Machine-learning estimates, not calculations

Task: estimate the ML-predicted HSE06 hybrid DFT result for the S_{Si}–Pd_{Si} center in Si (remark: shallow levels aren't counted).
Answer: transition level above valence band (+2/+1) 0.24 eV

Task: estimate the ML-HSE06 hybrid DFT result for the P_{Mo}–O_{S} center in 2H-MoS2 (P63/mmc) (remark: shallow levels aren't counted).
Answer: transition level above valence band (0/-1) 0.24 eV

Q: What does surrogate HSE06 hybrid DFT give for the V_{Y}–C_{O} center in C-type Y2O3 (remark: shallow levels aren't counted)?
A: The transition level above valence band (+3/+1) is 2.44 eV.

Q: What does ML-estimated HSE06 hybrid DFT give for the Si_{O}–B_{Si} center in α-quartz SiO2 (P3221) (remark: shallow levels aren't counted)?
A: The transition level above valence band (+3/+2) is 1.14 eV.